Machine-learning estimates, not calculations

{"compound": "tetragonal HgCdTe2(001) [zincblende (100)] grown on cubic RbCl(100)", "method": "ML-predicted r²SCAN+rVV10", "work of interfacial separation [J/m²]": 0.25}